Surrogate-model predictions

Crystal	System	Functional	Remark	+1/0 charge-state transition energy above the VBM [eV]
monoclinic HfO2	Nb-on-Hf substitution with substitutional Nb on the Hf site as its nearest neighbour	ML-estimated HSE06	shallow levels aren't counted	3.73